RbTaS3 (P21/m) by ML-r²SCAN+rVV10 → electron effective mass m* 0.68 m_e
RaSnF6 (Cmme) by ML-DFT (r2SCAN) → electron effective mass m* 0.64 m_e
CaZrF6 (P21/c) by ML-DFT (r2SCAN) → electron effective mass m* 11.1 m_e
CuSc3O5 (Pmn21) by ML-r²SCAN, over all directions → electron effective mass m* 1.43 m_e
Pb2TiO6 (Pbcn) by ML-DFT (r2SCAN) → electron effective mass m* 0.35 m_e
MnSbF9 (P-3) by ML-r²SCAN+rVV10 → electron effective mass m* 11.8 m_e
Cr2SiO4 (Fddd) by ML-DFT (r2SCAN) → electron effective mass m* 2.07 m_e
PtRhBaO6 (P42nm) by ML-DFT (r2SCAN) → electron effective mass m* 5.8 m_e
Rb2NpS3I3 (R-3) by ML-r²SCAN+rVV10 → electron effective mass m* 15.7 m_e
Cs2HgSnTe4 (Fddd) by ML-r²SCAN+rVV10 → electron effective mass m* 0.51 m_e
Ra2PdO3 (P-1) by ML-DFT (r2SCAN) → electron effective mass m* 0.68 m_e
SrAg2GeS4 (Immm) by ML-DFT (r2SCAN) → electron effective mass m* 0.267 m_e
Fr4Pd2BrCl7 (C2/m) by ML-DFT (r2SCAN) → electron effective mass m* 2.27 m_e
Sn16H18N4O4 (P-1) by ML-r²SCAN+rVV10 → electron effective mass m* 0.59 m_e
CsTaTeO6 (P312) by ML-DFT (r2SCAN) → electron effective mass m* 0.74 m_e
Li3BiS3 (R-3) by ML-DFT (r2SCAN) → electron effective mass m* 0.78 m_e
BaYTe2F (P4/mmm) by ML-r²SCAN+rVV10 → electron effective mass m* 0.30 m_e
Cs2MnSiSe6S10 (P21) by ML-r²SCAN+rVV10 → electron effective mass m* 5.9 m_e
Rb2Be2Cr6PdSe9 (P21) by ML-DFT (r2SCAN) → electron effective mass m* 5.1 m_e
C10H8Cl3NOS (P-1) by ML-r²SCAN+rVV10 → electron effective mass m* 5.8 m_e
In2UCl6 (P21/c) by ML-r²SCAN+U → electron effective mass m* 24.2 m_e
Nd2O2Se (P-3m1) by ML-DFT (r2SCAN) → electron effective mass m* 0.61 m_e
Sr2AtO6H (P1) by ML-DFT (r2SCAN) → electron effective mass m* 0.92 m_e
Ba3Ta2B19O12 (P-1) by ML-HSE06 with spin-orbit coupling where it matters, over all directions → electron effective mass m* 0.92 m_e